Machine-learning estimates, not calculations

| compound | theory | remark | work of separation [J/m²] |
|---|---|---|---|
| CaAg(010) with a Cu(110) overlayer | surrogate r2SCAN+rVV10 | - | 2.11 |
| BiOF(001) with a ScSb(100) overlayer | surrogate r2SCAN+rVV10 | this method failed a lab check: work of separation | 0.71 |
| Nb<sub>2</sub>Se(100) with a LaMg<sub>3</sub>(111) overlayer | surrogate r2SCAN+rVV10 | - | 1.72 |
| Zn(0001)/CdF<sub>2</sub>(111) | surrogate r2SCAN+rVV10 | this method failed a lab check: a work of adhesion's change between two substrates | 0.65 |
| NdZn(100) with a Mo<sub>3</sub>Te<sub>4</sub>(10-11) overlayer | surrogate r2SCAN+rVV10 | - | 2.02 |
| SnO<sub>2</sub>(100) with a NiSb(10-10) overlayer | surrogate r2SCAN+rVV10 | this method failed a lab check: work of separation | 0.63 |
| Zr(0001) with a PtCoO<sub>2</sub>(11-20) overlayer | surrogate r2SCAN+rVV10 | - | 4.87 |
| Fm-3m Ag(110) on Pnma NiGe(101) | surrogate r2SCAN+rVV10 | - | 1.96 |
| Nb<sub>3</sub>Au(100) with a ZrSi(010) overlayer | surrogate r2SCAN+rVV10 | - | 4.06 |
| F-43m GaAs(100) on P-3m1 BaMg2Sb2(0001) | surrogate r2SCAN+rVV10 | - | 0.99 |
| c-BN(111)B with a Ti<sub>3</sub>AlC<sub>2</sub>(0001) overlayer | surrogate r2SCAN+rVV10 | this method failed a lab check: work of separation | 3.97 |
| PaIr<sub>3</sub>(100) with a CrSb(10-10) overlayer | surrogate r2SCAN+rVV10 | - | 3.44 |
| Ru<sub>4</sub>Si<sub>3</sub>(001) with an YH<sub>2</sub>(111) overlayer | surrogate r2SCAN+rVV10 | - | 2.47 |
| GaSb(110) with a CrSi<sub>2</sub>(10-10) overlayer | surrogate r2SCAN+rVV10 | - | 1.97 |
| RbN<sub>3</sub>(001) with a KGa<sub>3</sub>(112) overlayer | surrogate r2SCAN+rVV10 | - | 0.44 |
| Mo<sub>2</sub>GaC(0001) with a Cu<sub>3</sub>Sn(001) overlayer | surrogate r2SCAN+rVV10 | - | 3.66 |
| tetragonal ZrO<sub>2</sub>(001) with a MgO(100) overlayer | surrogate r2SCAN+rVV10 | - | 0.7 |
| Im-3m Fe(111) on Fd-3m LaRh2(111) | surrogate r2SCAN+rVV10 | - | 2.77 |
| P63/mmc Mo2GaC(0001) on Pnma YAlO3(110) | surrogate r2SCAN+rVV10 | this method failed a lab check: work of separation | 1.83 |
| Hf<sub>2</sub>Ge(112) with a Cr(100) overlayer | surrogate r2SCAN+rVV10 | - | 2.86 |
| Sr<sub>2</sub>Nb<sub>5</sub>O<sub>9</sub>(001) with a CrO<sub>2</sub>(100) overlayer | surrogate r2SCAN+rVV10 | - | 2.36 |
| Sr<sub>2</sub>Si(001) with a Pt(111) overlayer | surrogate r2SCAN+rVV10 | this method failed a lab check: work of separation | 3.1 |
| fcc Co(111) with a ScPt<sub>3</sub>(100) overlayer | surrogate r2SCAN+rVV10 | - | 3.85 |
| Cs<sub>2</sub>S<sub>3</sub>(110) with a Ru<sub>5</sub>Si<sub>3</sub>(010) overlayer | surrogate r2SCAN+rVV10 | this method failed a lab check: work of separation | 0.88 |